These calculated values have been blurred a little, so none is exact.

Density functional theory with approximate HSE puts the metastable trap depth Ec − Et (1+/0) for a defect pair of a germanium-on-yttrium substitution and an oxygen-site vacancy in C-type Y2O3 at about 1.25 eV.
The approximate r²SCAN result for the trap level Et − Ev (1+/1-) of Ga on Al's site next to Si on Al's site in θ-Al2O3 (C2/m) is 4.6 eV.
The value we adopt for the approximate HSE metastable trap depth Ec − Et (0/1-) of a zinc divacancy in ZnSe (remark: v_Zn–v_Zn(0) can rearrange into a lower defect; the host may rearrange around v_Zn–v_Zn(0); v_Zn–v_Zn can rearrange into a lower defect) is about 1.74 eV.
System: a defect pair of an oxygen-site vacancy and an interstitial hydrogen atom in monoclinic ZrO2 (remark: the atom fills the vacancy); functional: approximate HSE; binding energy (energy released on pairing) for neutral defects: about 2.4 eV.
